Machine-learning estimates:

NaNbS6 in Cc by ML-r2SCAN → static dielectric constant 9.1